Surrogate-model predictions for materials that may not exist (not simulated directly).

RbCrUO6 [P21/c] by ML-r2SCAN+U → electron band mass 18.0 mₑ
SrIr4Y4 [P42/n], (130) surface by ML-DFT-PBEsol → work function 3.14 eV
AgCuMgF6(001) surface [C2/c], from the bulk band edges by ML-DFT-HSE06 → E_vac − E_VBM 8.57 eV
Sr6InCr(BO3)6 [R-3] by ML-DFT-r2SCAN → estimated E_g 3.52 eV
Sr5MgAl2(BO3)6 [R-3] by ML-DFT-r2SCAN → B_0 118 GPa
Cd2Ru3Al [P63/mmc] by ML-DFT-r2SCAN → shear modulus 51 GPa
InAl3N4 [Cm], Li on In's site by an ML model of the study of a defect (r2SCAN, against HSE06's band edges, with one trapped carrier's self-interaction removed) (remark: further charges may be stable) → formation energy of the defect with the Fermi level at mid-gap, under growth conditions that favour it 2.38 eV
SrF2(110)–Sb(0001) interface by ML-r2SCAN+rVV10 with HSE06 band edges → E_c − E_F at the interface 5.05 eV
Ba8RhZn5 [I-4], Zn–Rh antisite pair, charge: 0 by ML-DFT-r2SCAN → ΔE for site exchange of a nearby atom pair 0.13 eV
GaSb0.6875As0.3125/In0.125Al0.8125Ga0.0625As interface (substrate: InP(001)) by ML-HSE06 + spin-orbit coupling (remark: this method failed a lab check) → hole barrier from GaAs0.3125Sb0.6875 into In0.125Al0.8125Ga0.0625As 0.93 eV
Hf4BN2 [Imma], (121) surface by ML-DFT (LDA) → surface energy 2.27 J/m²
Ba2Ta2TeO10 [Pbca] by ML-DFT-HSE06 → high-frequency dielectric constant 3.54
Ca2Pt3InGe4 [Immm] by ML-DFT-r2SCAN → B_0 104 GPa
RbLiCd3O4 [Cm] by ML-DFT-HSE06 (remark: without LO-TO splitting) → highest optical phonon frequency at Γ 592 cm^-1
PbP6N12H4 [Fmm2] by ML-DFT-r2SCAN → α_V/3 at 300 K 5.6 ppm/K
MnHgSi2As4 [I-4] by ML-DFT-r2SCAN → isotopically pure average lattice thermal conductivity at 300 K (r2SCAN, BTE) 2.97 W/m·K
Ba3WO6 [R-3], Mn-on-W substitution (Mn_W) by ML-r2SCAN with HSE06 band edges (remark: further charges may be stable) → acceptor ionization energy (0/1-) 1.36 eV
Ag3Sn(100) contact to LiO(10-10), lattice match 2 by ML-r2SCAN+rVV10 with HSE06 band edges (remark: this method failed a lab check) → E_c − E_F at the interface 3.09 eV
SiBCaOxNy glass (Si:B:Ca = 90:7:3, O:N = 67:33) by ML-r2SCAN with HSE06's shift (remark: a learned potential made the glass; this method failed a lab check) → estimated Tauc optical gap 5.39 eV
Cs3LiZn2Mo4O16 [I-42d] by ML-DFT-HSE06 → estimated E_g 5.68 eV
Ca3Al2O6 [I4/mmm] by ML-DFT-HSE06 → ε_s 16.0
Y4Mg3Au10(101) surface [Cmce] by ML-DFT-r2SCAN → work function 3.86 eV
melt-quenched amorphous (ZrO2)0.55(TiO2)0.17(SiO2)0.17(HfO2)0.11 by ML-r2SCAN+rVV10 (remark: a learned potential made the glass) → formation energy per atom -3.49 eV per atom
Co5Cu9Si9As3N [I-42m] by ML-DFT-r2SCAN → estimated E_g 0.00 eV
Zn0.5625Mg0.4375S0.3125Se0.6875/In0.4375Al0.25Ga0.3125P interface (substrate: GaAs(001)) by ML-HSE06 + spin-orbit coupling (remark: this method failed a lab check) → hole barrier from Zn0.5625Mg0.4375S0.3125Se0.6875 into In0.4375Al0.25Ga0.3125P -0.84 eV
Ni4Sb3Te5(01-15) surface [R3] by ML-DFT-r2SCAN → work function 4.69 eV
AcBr3(10-10) on a monoclinic ZrO2(110) substrate, lattice match 2 by ML-r2SCAN+rVV10 with HSE06 band edges → hole barrier from AcBr3 into ZrO2 -0.18 eV
KLa5V2O13 [C2/m], O vacancy (Vac_O) diffusion, ion charge: -2, path: the easiest by ML-HSE06 on a learned potential's paths → diffusion barrier 0.65 eV
Ni3Cr2O6 [C2/m] by ML-r2SCAN+U → electron band mass 3.8 mₑ
melt-quenched amorphous Si0.91Sr0.09O0.896N0.676 by ML-r2SCAN+rVV10 (remark: a learned potential made the glass) → Young's modulus of elasticity 128 GPa
Tb4PtGa12 [Im-3m] by ML-DFT-r2SCAN → bulk resistivity at room temperature 27.3 uOhm cm
Li3AmO3 [R-3] by ML-DFT-r2SCAN → E_f -2.37 eV per atom